Rough figures, taken from calculations and perturbed at random

wurtzite GaN, nearest-neighbour pair of In at a site normally held by Ga and Li on the Ga sublattice / approximate HSE06 / ε(-1/-2) referenced to the valence band edge: 1.07 eV
HfZrO4 (Pc), Ga on Hf's site next to Mg on Hf's site, an ordered alloy / approximate HSE06 (remark: the host may rearrange around Ga_Hf–Mg_Hf(-1)) / ε(-1/-3) referenced to the valence band edge: 1.38 eV